Crystal  Symmetry  Method  Refractive index at a wavelength of 589 nm
KBiCl14  P1  ML-r2SCAN+rVV10 shifted to the HSE06 gap  1.97
Li2W4O13  C2/m  ML-r2SCAN shifted to the HSE06 gap  2.25
DyPoI  Pmmn  ML-r2SCAN+rVV10 shifted to the HSE06 gap  3.03
YScN2  P4/mmm  ML-r2SCAN shifted to the HSE06 gap  3.29
ZrSbO2F5  R-3  ML-r2SCAN+rVV10 shifted to the HSE06 gap  1.61
RbKNaH3  P21/m  ML-r2SCAN shifted to the HSE06 gap  1.65
Li2Ba2B10O17(OH)2  C2  ML-r2SCAN shifted to the HSE06 gap  1.63
Ga(SO4)(OLi)  P-4m2  ML-r2SCAN shifted to the HSE06 gap  1.63
Hg3BiTe2S2Br  P3m1  ML-r2SCAN+rVV10 shifted to the HSE06 gap  3.49
KC3O5N4H  P21/c  ML-r2SCAN shifted to the HSE06 gap  1.92
C23H27IO4  P1  ML-r2SCAN+rVV10 shifted to the HSE06 gap  1.74
Sr7Gd3UTiOs3O24  R3m  ML-r2SCAN shifted to the HSE06 gap + spin-orbit coupling  2.48
ZnFe2F6  P21/c  ML-r2SCAN+U shifted to the HSE06 gap  1.53
K2NaCaBr5  Cmc21  ML-r2SCAN+rVV10 shifted to the HSE06 gap  1.72
Cs2Cd2BiAs  P4mm  ML-r2SCAN+rVV10 shifted to the HSE06 gap  3.78
Zr5As3P2S20  P-3  ML-r2SCAN+rVV10 shifted to the HSE06 gap  2.98
NaZnCl3  R-3  ML-r2SCAN+rVV10 shifted to the HSE06 gap  1.76
KAuPTeS2  C2/m  ML-r2SCAN+rVV10 shifted to the HSE06 gap  2.88
BaRaZn4Sb2Au2O16  I4/mmm  ML-r2SCAN+rVV10 shifted to the HSE06 gap  2.33
Na3InCl6  C2/c  ML-r2SCAN+rVV10 shifted to the HSE06 gap  1.69
CsRbBiF5  Cmcm  ML-r2SCAN shifted to the HSE06 gap  1.59
Tb3OsS7  Cmcm  ML-r2SCAN shifted to the HSE06 gap  3.45
Ra3WO6  P1  ML-r2SCAN shifted to the HSE06 gap  2.08
CsAuIn2S4  P-3m1  ML-r2SCAN+rVV10 shifted to the HSE06 gap  2.61
SnO  P-1  ML-r2SCAN+rVV10 shifted to the HSE06 gap  3.06
Ag3MoO3N  Pmn21  ML-r2SCAN shifted to the HSE06 gap  2.50
Rb2PuO2Br4  C2/m  ML-r2SCAN+rVV10 shifted to the HSE06 gap  1.99
Fr3Al2H9  P63/mmc  ML-r2SCAN shifted to the HSE06 gap  1.80
K3InBr6  C2/c  ML-r2SCAN+rVV10 shifted to the HSE06 gap  1.81
C4H12Si  Pnma  ML-r2SCAN+rVV10 shifted to the HSE06 gap  1.58
Sr4SbAsO  Cmcm  ML-r2SCAN+rVV10 shifted to the HSE06 gap  3.07
Ra2AuO3  C2/m  an ML model of an independent-particle absorption spectrum (r2SCAN, shifted to HSE06's gap)  2.49